A machine-learned model estimated all of the following values to approximate the stated functional; they are not calculations or measurements. Some random noise has been added.

The short answer is that the ML-HSE06 incremental binding energy (separate cluster and interstitial minus the combined complex, all neutral) for Cu at an interstitial site held at a cluster of three Sn substituted next to a vacancy in Si is about 2.1 eV.
For Bi on a host lattice site at the interface that Si(001) forms with Zr6FeAl2 (remark: an idealized interface), ML-r2SCAN gives the solute segregation energy (energy with the dopant at its preferred interface site less that with it in the semiconductor) as -1.43 eV.
Result for a defect pair in tetragonal SrTiO3 with a vacancy left by a missing Sr atom next to the Pd-on-Sr substitution, ML-HSE06 level, binding energy (separated minus paired, all defects neutral): about 1.41 eV.
For SiGe, ordered as zinc blende (the real alloy is random) with F on the Ge sublattice sitting right next to the Al-on-Ge substitution (remark: all defects neutral), the ML-HSE06 defect-pair binding energy is 1.23 eV.
Note on Sn on a host lattice site as a nearest neighbour of Mo at a site normally held by Si in silicon: defect-pair binding energy (all species neutral, positive for attraction) with ML-HSE06 is about 1.0 eV.
For the H-on-Si substitution directly beside the Nb_Ge substitutional defect in SiGe (F-43m), ML-HSE06 gives the binding energy (cost of moving the two defects far apart, all species neutral) as about 2.7 eV.
[ML-HSE06] The defect-pair binding energy for the Br-on-Ge substitution immediately neighbouring a single Hf interstitial in SiGe, ordered as zinc blende (the real alloy is random) (remark: all defects neutral) is 2.0 eV.
The value we adopt for the ML-r2SCAN+rVV10 relaxed interfacial work of separation of Co(0001) on zircon-type ScPO4(100) with 6.6 Cl atoms per square nanometre between them (remark: this method failed a lab check: a work of adhesion's change between two substrates) is 0.6 J/m².
For the N interstitial and substitutional Pt side by side in silicon, the ML-HSE06 association energy (energy released on pairing, with all species neutral) is 1.0 eV.
Note on an extra S atom between lattice sites immediately neighbouring interstitial Co in zircon, ZrSiO4: pairing energy (isolated neutral defects minus neutral pair, positive if bound) with ML-HSE06 is about 3.9 eV.
Here the complex binding energy (sum of the two neutral formation energies minus that of the neutral pair) for Ge (Fd-3m) with substitutional Y sitting right next to one N atom in an interstitial position is given by ML-HSE06 as about 2.0 eV.
Evaluating the relaxed work of separation for Bi(0001) bonded to fluorite-type CoSi2(111) with 2.5e14 atoms/cm² of N in between (remark: this method has passed no lab check, and failed one on pairs that react) with ML-r2SCAN+rVV10 gives about 1.1 J/m².
Based on ML-r2SCAN, the segregation energy (energy change on moving the dopant from inside the semiconductor to its most stable interface site) for Ge occupying one Si site at the interface that Si(110) forms with GdSi2 (remark: an idealized interface) is estimated at -0.1 eV.
The ML-HSE06 number for the total association energy (energy released when the vacancy and all dopants come together, all species neutral) of a vacancy with two Be and one Se on neighbouring lattice sites in silicon is 5.8 eV.
Here the dopant segregation energy (positive if the dopant prefers the semiconductor interior to every interface site) for the Ga-on-Si substitution in the interfacial region of TaGe2 (CrSi2 type)/Si(001) (remark: an idealized interface) is given by ML-r2SCAN as -1.05 eV.
For amorphous ErLaO3 on Si(001) with one Co atom in an interstitial position at the interface (remark: an idealized interface; a learned potential made the glass), the segregation energy (dopant energy at the best interface site minus that inside the semiconductor) expected from ML-r2SCAN is about -0.2 eV.
Q: What is the ML-r2SCAN relaxed separation work for Os(0001) on TiO2(100) (rutile structure) with B at a dose of 5.9e14 cm^-2 trapped beneath the film (remark: not checked against measurements)? A: about 1.5 J/m2.
